Estimated by a model fitted to DFT

We ran ML-estimated HSE06 on bromine incorporated on the arsenic sublattice neighboring beryllium incorporated on the gallium sublattice in zinc blende gallium arsenide in #216 and found that its pair binding energy (positive = bound) for (Be_Ga–Br_As)′ formed from Be_Ga′ + Br_As× is 0.44 eV.
When a defect pair of a Lu atom occupying a Hf lattice site and a N atom occupying an O lattice site (Lu_Hf–N_O) in monoclinic HfO2 in P2_1/c is calculated with estimated HSE06, the pair binding energy (positive = bound) for Fermi energy at mid-gap is -0.42 eV.
We ran surrogate HSE06 on W on In's site next to Y on In's site in zinc-blende InP in F-43m and found that its pair binding energy (positive = bound) for (W_In–Y_In)× formed from W_In× + Y_In× is 0.1 eV.
We ran estimated HSE06 on a defect pair of a Be atom occupying an Al lattice site and interstitial H (Be_Al–H_i) in sapphire (Al2O3) and found that its pair binding energy (positive = bound) for (Be_Al–H_i)′′ formed from Be_Al′ + H_i′ is -0.3 eV.
When Y on Ge's site next to interstitial Li in diamond-cubic Ge in Fd-3m is calculated with surrogate HSE06, the pair binding energy (positive = bound) for neutral pair from neutral constituents is 1.2 eV.
We ran surrogate HSE06 on a defect pair of interstitial Cu and interstitial Na (Cu_i–Na_i) in α-quartz SiO2 and found that its pair binding energy (positive = bound) for (Cu_i–Na_i)′′ formed from Cu_i′ + Na_i′ is -0.01 eV.
We ran ML-predicted HSE06 on a defect pair of an Ag atom occupying a Ga lattice site and a Li atom occupying a Ga lattice site (Ag_Ga–Li_Ga) in monoclinic Ga2O3 and found that its pair binding energy (positive = bound) for (Ag_Ga–Li_Ga)′ formed from Ag_Ga× + Li_Ga′ is 0.99 eV.
When a defect pair of interstitial Cu and interstitial Cu (Cu_i–Cu_i) in hexagonal GaN is calculated with ML-HSE06, the pair binding energy (positive = bound) for neutral pair from neutral constituents is 1.43 eV.
When a defect pair of a substitutional Ag dopant and a substitutional vanadium dopant in diamond cubic Si in Fd-3m is calculated with estimated HSE06, the pair binding energy (positive = bound) for (Ag_Si–vanadium_Si)× formed from Ag_Si× + vanadium_Si× is 1.4 eV.
When a defect pair of an Al atom occupying a Si lattice site and a Hf atom occupying a Si lattice site (Al_Si–Hf_Si) in zircon-type ZrSiO4 is calculated with ML-estimated HSE06, the pair binding energy (positive = bound) for neutral pair from neutral constituents is 0.12 eV.
We ran ML-estimated HSE06 on a defect pair of a B atom occupying an Al lattice site and a Se atom occupying a N lattice site (B_Al–Se_N) in 2H-AlN and found that its pair binding energy (positive = bound) for (B_Al–Se_N)′ formed from B_Al× + Se_N× + e⁻ is 1.75 eV.
We ran ML-HSE06 on a defect pair of a Ge atom occupying a C lattice site and interstitial H (Ge_C–H_i) in 3C-SiC and found that its pair binding energy (positive = bound) for (Ge_C–H_i)′ formed from Ge_C× + H_i′ is 0.13 eV.
When a defect pair of a Cd atom occupying a Si lattice site and a Mn atom occupying a Si lattice site (Cd_Si–Mn_Si) in N2 O1 Si2 in Cmc2_1 is calculated with ML-estimated HSE06, the pair binding energy (positive = bound) for Fermi energy at mid-gap is -0.3 eV.
When a defect pair of a S atom occupying an O lattice site and a Sn atom occupying a Zr lattice site (S_O–Sn_Zr) in monoclinic ZrO2 in P2_1/c is calculated with estimated HSE06, the pair binding energy (positive = bound) for (S_O–Sn_Zr)× formed from S_O× + Sn_Zr× is 0.64 eV.
When a defect pair of a Nb atom occupying a Zn lattice site and a Nb atom occupying a Zn lattice site (Nb_Zn–Nb_Zn) in wurtzite ZnO is calculated with ML-HSE06, the pair binding energy (positive = bound) for Fermi energy at the valence band edge is -3.64 eV.
We ran ML-HSE06 on a defect pair of interstitial Cu and interstitial H (Cu_i–H_i) in α-quartz GeO2 in P3_121 and found that its pair binding energy (positive = bound) for neutral pair from neutral constituents is 3.04 eV.